Learned estimates of DFT results for known or invented materials (not calculations):

ML-r2SCAN+rVV10 gives the BeS(100)/Rb2PbCl6(100) interface a shortest distance across of 2.0 Å.
ML-r2SCAN+rVV10 predicts that the NiGe(101)/ZrTe(11-20) interface, coincidence cell 3 has a shortest distance across of 2.6 Å.
ML-r2SCAN+rVV10 predicts that the TiAl(101)/ZrSi(111) interface has a shortest distance across of 2.5 Å.
ML-r2SCAN+rVV10 gives Fm-3m Ir(111) on P-4m2 HgCdTe2(100) [zincblende (110)] a shortest distance across of 2.6 Å.
ML-r2SCAN+rVV10 predicts that the KCl(100)/WO3(001) interface has a shortest distance across of 2.8 Å.
ML-r2SCAN+rVV10 predicts that the Pt(100)/Au(110) interface, coincidence cell 4 has a shortest distance across of 2.7 Å.
ML-r2SCAN+rVV10 gives the Nb5B6(010)/PmPo(100) interface a shortest distance across of 2.8 Å.
ML-r2SCAN+rVV10 gives the Pt(111)/MnPt(001) interface a shortest distance across of 2.7 Å.
ML-r2SCAN+rVV10 gives P63/mmc SrIn2P2(0001) on I41/amd Mo2N(001) a shortest distance across of 2.5 Å.
ML-r2SCAN+rVV10 predicts that the SrHg(100)/OsSb2(101) interface has a shortest distance across of 2.9 Å.
ML-r2SCAN+rVV10 predicts that the Pt(111)/MgCN2(01-12) interface has a shortest distance across of 2.2 Å.
ML-r2SCAN+rVV10 gives the hexagonal MoS2(0001)/Nb4O5(101) interface a shortest distance across of 2.5 Å.
ML-r2SCAN+rVV10 gives the Re(0001)/Pt(100) interface, coincidence cell 3 a shortest distance across of 2.7 Å.
ML-r2SCAN+rVV10 predicts that the c-BN(110)/Ni3P(110) interface has a shortest distance across of 1.9 Å.
ML-r2SCAN+rVV10 gives Cmcm Pd3S(111) on I-43m Ca4Al6O13(100) a shortest distance across of 2.1 Å.
ML-r2SCAN+rVV10 predicts that P-31m Ta2N(0001) on P21/c TaON(11-1) has a shortest distance across of 2.0 Å.